Learned estimates of DFT results for known or invented materials:

Formula & Space group & Functional & Remark & Result \\
\hline
Ni$_3$Cu$_6$Rb$_4$Cs$_2$O$_{13}$ & No. 160 & ML-r2SCAN & - & constant-volume specific heat (Cv, 298 K) 0.419 J/(g K) \\
amorphous W-Ti-B (40 at.% Ti and 8 at.% B, balance W) & - & ML-r2SCAN & a learned potential made the glass & average coordination number 12.5 \\
Ti$_2$Zn$_2$BaO$_7$ & No. 44 & ML-r2SCAN & - & estimated band-gap deformation potential dE_g/d ln V 0.33 eV \\
InCuTi & No. 194 & ML-r2SCAN & - & E$_{form}$ (SOC) -0.15 eV per atom \\
Hf$_4$C$_2$BiSb & No. 187 & ML-r2SCAN & - & E$_{form}$ (SOC) -0.72 eV per atom \\
PtY$_6$C$_2$S$_3$ & No. 12 & ML-r2SCAN & - & density of states at the Fermi level with spin-orbit coupling 0.374 per eV per atom \\
C14H28Br2O12Zn & P-1 & ML-r²SCAN+rVV10 & - & Debye temperature 303 K \\
Nb$_4$ZrRu & No. 12 & ML-r2SCAN & - & V/N 17.9 Å³/atom \\
Rb$_3$AsSe$_4$ & No. 217 & ML-r²SCAN+rVV10 & - & estimated direct gap E$_g$^dir 1.49 eV \\
Zn$_3$Co$_2$Sc & No. 105 & ML-r2SCAN & - & elastic tensor component C$_{66}$ 62.3 GPa \\
CuYTe$_2$ & No. 10 & ML-r²SCAN+rVV10 & - & vibrational contribution to the free energy at 100 K 14.2 meV per atom \\
Sr$_4$Al$_4$GeSb$_3$Rh$_8$ & No. 11 & ML-r2SCAN & - & lowest plasmon energy 13.9 eV \\
Nb$_3$MnLi$_3$Br$_7$ & No. 156 & ML-r²SCAN+U & - & energy change from FM to the most stable non-FM ordering -13 meV per magnetic atom \\
Na(110) on ZrO2(110) (polar orthorhombic hafnia structure) & - & ML-r²SCAN+rVV10 & this method failed a lab check & interfacial work of adhesion (bounded above by 2γ of the metal) 0.54 J/m2 \\
Ni$_3$Sc$_2$ & No. 139 & ML-r2SCAN & - & estimated E$_g$ (with SOC) 0.00 eV \\
Ga$_4$La$_3$Si$_7$ & No. 206 & ML-r2SCAN & - & intensity reflection coefficient at 550 nm 59.3 % \\
H$_{26}$Os$_{18}$C$_{13}$S$_6$O$_7$ & No. 2 & ML-r²SCAN+rVV10 & - & energy offset between the first and second valence bands 0.025 eV \\
CoScSe$_3$ & No. 62 & ML-r²SCAN + spin-orbit coupling & - & valence-band spin-splitting strength α$_v$ 0.0000 eV Å \\
Li$_2$FeVCr$_4$O$_{14}$ & No. 1 & ML-r²SCAN+U & - & maximum atomic magnetic moment μ$_{max}$ 3.9 μ_B \\
InHf3Se3 & P63/m & ML-r²SCAN+rVV10 & - & vibrational contribution to the free energy at 200 K -6.6 meV per atom \\
ZrTi$_4$Sb$_2$N & No. 164 & ML-r2SCAN & - & longitudinal wave velocity 5.61 km s⁻¹ \\
B$_2$MgNiO$_6$ & No. 148 & ML-r²SCAN+U shifted to the HSE06 gap & - & optical absorption coefficient for vertical transitions at a wavelength of 589 nm 0.0 per μm \\
MoRaO$_3$ & No. 20 & ML-r²SCAN+U and PBEsol+U & - & largest squared electromechanical coupling coefficient for thickness vibration 0.16 % \\
LaAuGa3 & I4mm & ML-r2SCAN & - & hyperbolic spectral bandwidth Δ(ħω) 0.000 eV \\
CsUVO6 & P21/c & ML-r2SCAN & - & E$_g$ (r2SCAN, no SOC) 2.41 eV \\
Rh$_3$Mn$_2$Ru & No. 123 & ML-r2SCAN & - & Im ε$_{inter}$ at ħω = 1.5 eV 44.1 \\
Al$_2$GaTlS$_5$ & No. 33 & ML-HSE06 & - & index of refraction 2.22 \\
C$_9$H$_{10}$N$_4$O$_2$S & No. 2 & ML-r²SCAN+rVV10 shifted to the HSE06 gap & - & birefringence in the long-wavelength limit 0.42 \\
Tl4In3AlS8 & P63/mmc & ML-r²SCAN+rVV10 shifted to the HSE06 gap & - & n at 589 nm 3.25 \\
DyNaSb$_6$Te$_5$S$_{24}$ & No. 8 & ML-r²SCAN+rVV10 & - & energy distance from the lowest conduction band to the next 0.11 eV \\
AuNi$_6$Fe & No. 123 & ML-r2SCAN & - & net magnetization 0.915 T \\